Learned estimates of DFT results for known or invented materials (not calculations):

Calculations on the junction between β-Al0.25In0.25Ga1.5O3 and β-Al0.75In0.5Ga0.75O3 on a (010) β-Al0.25Ga1.75O3 substrate with an ML model of a dielectric-dependent hybrid + SOC (remark: this method failed a lab check) yield a conduction band offset ΔE_c (positive if lower in the first layer) of -0.05 eV. Calculations on Rb2TePdAu2Cl12 (R-3) with ML-HSE06 yield an electronic dielectric constant of 4.13.